At the ML-HSE06 hybrid DFT level, LuMnBO5 (R-3) shows an estimated band-gap energy of 3.51 eV.

According to ML-HSE06 hybrid DFT, tetragonal CoSrLi₂O₄ (I-42m) has an estimated band-gap energy of 2.92 eV.

At the ML-HSE06 hybrid DFT level, orthorhombic Ba₂SbScO₅ (Cmc2₁) shows an estimated band-gap energy of 3.26 eV.

At the ML-HSE06 hybrid DFT level, monoclinic Ba₂SrSe₂Bi₄ (C2/m) shows an estimated band-gap energy of 0.00 eV.

According to ML-HSE06+D3, tetragonal GaAu₂CuSe₄ (I-4) has an estimated band-gap energy of 0.00 eV.

According to ML-HSE06 hybrid DFT, triclinic In₄HfRuB₆O₁₈ (P-1) has an estimated band-gap energy of 2.24 eV.

At the ML-HSE06 hybrid DFT level, Li16CuFe8Ba7O32 (C2) shows an estimated band-gap energy of 1.79 eV.

According to ML-HSE06 with spin-orbit coupling, orthorhombic Bi₂CdCa₂ (Cmc2₁) has an estimated band-gap energy of 0.20 eV.